A fitted model's guesses for materials that may not exist

Calculations on BaCa6Mg6 [P4/mmm] with ML-r2SCAN yield a plasma frequency ωp of 4.00 eV.

With ML-r²SCAN+rVV10, we obtain for a (102) slab of CaSnTe2 [P4/mmm] a γ_surf of 0.42 J/m^2.

With ML-r²SCAN+rVV10 with HSE06 band edges, we obtain for the Cr(110)/Zr-terminated SrZrO3(010) interface an n-type Schottky barrier of 1.39 eV.

Calculations on amorphous Ga46As24Se30 with ML-r2SCAN (remark: a learned potential made the glass) yield a dielectric constant κ (static) of 14.6.

Calculations on Al and W on each other's sites in AlInWSe6 [P42/mnm] (charge: 0) with ML-r2SCAN yield an energy cost of swapping two nearby atoms of 1.03 eV.

With ML-r2SCAN, we obtain for a neutral vacancy on the O sublattice in Ca3Ta2O8 [Cmce] (O-rich limit) a formation enthalpy of 6.19 eV.

Calculations on Au and Zr on each other's sites in ZrAuAl [F-43m] (charge: 0) with ML-r²SCAN+rVV10 yield an energy cost of swapping two nearby atoms of 3.92 eV.

With ML-r²SCAN+rVV10, we obtain for amorphous Si60Y30Hf10 oxynitride with 50% N (remark: a learned potential made the glass) a formation energy E_f of -2.33 eV/atom.